- Li2BaTiSe4 [I-42m]: ML-HSE06 estimated E_g^dir 2.53 eV
- KNbB2O6 [Pmn21]: ML-r2SCAN shifted to the HSE06 gap index of refraction along c at a wavelength of 589 nm 1.80
- CaIn10Zn [Pmmm]: ML-r²SCAN interband contribution to ε_2 at 5 eV 1.61
- YTiN [C2]: ML-r²SCAN volume-normalized absorption cross section of a small nanosphere in water (400–700 nm) 21.9 μm²/μm³
- Ta4Rh5Ga [Pmmm]: ML-r²SCAN net magnetic moment μ 0.000 μB per atom
- Sr6TeS5 [C2/m]: ML-r2SCAN and r2SCAN+rVV10 ionic dielectric constant 6.2
- KRh6P4 [P-6m2]: ML-LDA total density of states (TDOS) at E_F 0.444 per eV per atom
- CaMgSnN2 [Cmc21]: ML-r2SCAN+rVV10 shifted to the HSE06 gap E_onset (direct absorption, α = 1/μm) 2.06 eV
- Ba2LaIn3 [P3m1]: ML-r²SCAN volume-normalized absorption cross section of a small nanosphere in water (400–700 nm) 21.6 μm²/μm³
- Ba3ScIr8 [R3m]: ML-r²SCAN −ε_1/ε_2 at 633 nm 0.43
- Lu2BiH3 [C2/m]: ML-r²SCAN CB1–CB2 separation 0.66 eV
- Hf2MoO7 [P21/c]: ML-r2SCAN+rVV10 shifted to the HSE06 gap ideal solar cell efficiency for a 0.5 μm thick absorber with direct absorption only 0.4 %
- Ti3ZrCo4 [R-3m]: ML-r²SCAN longitudinal sound velocity 6.12 km/s
- Na3CrH7 [P61]: ML-r²SCAN density of states effective mass for electrons 2.20 m₀
- K3AmF8 [I4/mmm]: ML-r2SCAN shifted to the HSE06 gap birefringence in the long-wavelength limit 0.0137
- RbCsZn2Sb2 [R-3]: ML-r2SCAN + spin-orbit coupling r²SCAN bandgap including SOC 0.78 eV
- PdPt9Sr2 [P4/mmm]: ML-r²SCAN g(E_F) 0.80 per eV per atom
- LaPtGa [Pnma]: ML-r²SCAN single-crystal elastic constant C66 19.7 GPa
- HfZr2Pd3Au6 [P4mm]: ML-r²SCAN S-wave velocity V_S 1.77 km/s
- Ti25Al6Zn4Cr5 [Pbcn]: ML-r²SCAN spin polarisation of the current -2 %
- La8PtTe4S3 [R-3m]: ML-r2SCAN+rVV10 cohesive energy per atom with spin-orbit coupling (SOC) 5.57 eV per atom
- Ca2GaSi2 [P-3m1]: ML-r²SCAN CIELAB lightness L* 69.7
- Ca3MgIn3 [C2/m]: ML-r²SCAN resistivity scaling figure of merit ρλ for the best axis 14.4 ×10⁻¹⁶ Ω m²
- Ra2OSe [Pmn21]: ML-r2SCAN+rVV10 shifted to the HSE06 gap E_onset (direct absorption, α = 10/μm) 3.81 eV
- PbNiCoO4 [Imma]: ML-r2SCAN+U hole eff. mass (c direction) 5.6 m₀
- Mg3Be2P4 [C2/m]: ML-r²SCAN single-crystal elastic constant C13 37 GPa
- Ba2Pd4Ga3Sb [P-62m]: ML-r²SCAN smallest intraband plasma frequency 2.27 eV
- Cs4Ca3O5 [C2/c]: ML-r2SCAN shifted to the HSE06 gap n(0) 1.82
- Sb2MgFeBr6 [R3]: ML-r2SCAN+U single-crystal elastic constant C44 9.9 GPa
- Sr10CuTcTe2O18 [I4/mmm], at a temperature of 300 K: ML-r²SCAN percent of heat-carrying phonon scattering due to four-phonon processes 19.1
- In3CdAlS7 [P63]: ML-r²SCAN m_e* (∥ ab) 0.271 m₀
- LaRhNi [P-62m]: ML-r²SCAN S-wave velocity V_S 1.80 km/s